About these data: all values are estimated by a machine-learned model of the named method and are neither calculated nor measured. Some random noise has been added.

With exchange and correlation described by estimated r2SCAN, the segregation energy (energy change on moving the dopant from inside the semiconductor to its most stable interface site) for an interface between Er5Si3 and Si(111) containing a single B atom replacing Si (remark: an idealized interface) is -0.8 eV.
Applied to Mg occupying one Si site placed at the Yb3Ge5-on-Si(111) interface (remark: an idealized interface), estimated r2SCAN gives the bulk-to-interface transfer energy (dopant energy at the best interface site minus that in the semiconductor) as -1.4 eV.
Estimated segregation energy (negative when the best interface site is more stable than a site inside the semiconductor) for the Ti_i defect at the interface of V3Si on SiGe(001) (remark: an idealized interface) (estimated r2SCAN): about -2.0 eV.
With estimated r2SCAN, the dopant segregation energy (positive if the dopant prefers the semiconductor interior to every interface site) for the TiIr/Si(001) heterointerface hosting substitutional Al (remark: an idealized interface) is -1.25 eV.
Here the best-site segregation energy (interface minus semiconductor interior) for a substitutional Bi atom at the junction of HfN and Si(001) (remark: an idealized interface) is given by estimated r2SCAN as -0.2 eV.
For the Al_Si substitutional defect at the plane of contact between ScGe and Si(001) (remark: an idealized interface), we find the estimated r2SCAN segregation energy per atom (most stable interface position minus a position inside the semiconductor) to be -1.0 eV.
With exchange and correlation described by estimated r2SCAN, the segregation energy (negative when the best interface site is more stable than a site inside the semiconductor) for the Fe interstitial at the interface of HfSi on Ge(110) (remark: an idealized interface) is -3.17 eV.
Applied to Na at an interstitial site at the interface of Si(111) with an overlayer of Al (remark: an idealized interface), estimated r2SCAN gives the segregation energy per atom (most stable interface position minus a position inside the semiconductor) as -1.82 eV.
In the estimated r2SCAN description of a single W interstitial at the interface that Ge(110) forms with Zr3Si2 (remark: an idealized interface), the interfacial dopant segregation energy is -2.63 eV.
For the Zn-on-Ge substitution in the interfacial region of LaGe/Ge(001) (remark: an idealized interface), the energy of segregation (dopant at the optimal interface site minus dopant in the semiconductor) expected from estimated r2SCAN is -0.9 eV.
If you need the interfacial dopant segregation energy for the Ge-on-Si substitution placed at the BeAu-on-Si(111) interface (remark: an idealized interface), estimated r2SCAN gives -0.2 eV.
We report the estimated r2SCAN energy of segregation (dopant at the optimal interface site minus dopant in the semiconductor) for a single Li interstitial at the interface between Y and Si(110) (remark: an idealized interface) as -1.39 eV.
The estimated r2SCAN prediction for the dopant segregation energy (positive if the dopant prefers the semiconductor interior to every interface site) of Be occupying one Si site at the Si(110) face beneath a layer of TaV2 (relaxed from COD 1527465) (remark: an idealized interface) is -2.06 eV.
Estimated best-site segregation energy for Fe at an interstitial site where ZrGe2 (C49) meets SiGe(110) (remark: an idealized interface) (estimated r2SCAN): -2.0 eV.
For the segregation energy per atom (most stable interface position minus a position inside the semiconductor) for interstitial Zr at the interface of SiGe(110) with an overlayer of Ir (remark: an idealized interface), the estimated r2SCAN value is -3.8 eV.
